a-SiO2/a-HfO2 interface with Sr–Ga oxide interlayer (cation ratio 50:50) / ML-r2SCAN (remark: a learned potential made the glass; this method failed a lab check; the HfO2 is largely crystalline) / threshold shift -0.616 V
Sr3PbSe4 (Cmmm) / ML-r2SCAN+rVV10 / hole mass 0.81 m_e
AlBiS3 (Ama2) / ML-HSE06 / electronic permittivity 6.19
Ni4Ge2Pt3Rh (R3m) / ML-r2SCAN / shear modulus 63 GPa
NiMgO2 (R-3m) / ML-r2SCAN (remark: without LO-TO splitting) / top optical phonon 557 cm⁻¹
Pt2SeO3 (P-3m1) / ML-HSE06 / estimated band gap 1.36 eV
amorphous Si51.5Al40.5Y8 oxynitride with 39% N / ML-r2SCAN (remark: a learned potential made the glass) / formation energy -2.28 eV/atom
Si3P4 (P-43m) / ML-r2SCAN+rVV10 / shear modulus 59 GPa
GaAs0.4375Sb0.5625/In0.6875Al0.3125As0.25P0.75, strained to In0.25Al0.75As (001) / ML-HSE06 with spin–orbit coupling (remark: this method failed a lab check) / hole barrier from the first layer into the second 1.03 eV
GaAs0.8125P0.1875/In0.75Ga0.25As on InP(001) / ML-HSE06 with spin–orbit coupling (remark: this method failed a lab check) / electron barrier from the first layer into the second -0.43 eV
MoC (10-10) [P-6m2] on Si3Ge (210) [P-4m2] [diamond structure (310)] / ML-r2SCAN+rVV10 (remark: this method failed a lab check) / work of separation 2.95 J/m²
GeO2 (P42/mnm), In incorporated on the Ge sublattice, growth conditions giving the lowest defect formation energy / ML-r2SCAN with HSE06 band edges (remark: further charges may be stable) / formation energy with Fermi level in mid gap 1.86 eV
amorphous hafnium boron oxide (Hf0.76B0.24O1.88) / ML-r2SCAN with HSE06's shift (remark: a learned potential made the glass; this method failed a lab check) / estimated Tauc gap 5.61 eV
CaHf0.25Sn0.75O3/CaZr0.5Ge0.5O3 on PrScO3(001) / an ML model of a dielectric-dependent hybrid with spin–orbit coupling (remark: this method failed a lab check) / electron barrier from the first layer into the second 1.03 eV
amorphous indium silicon tungsten oxide (In0.48Si0.28W0.24O2) / ML-r2SCAN+rVV10 (remark: a learned potential made the glass) / Young's modulus 70 GPa
SnPbCl6 (P-3m1) / ML-r2SCAN / electronic permittivity by r2SCAN 3.33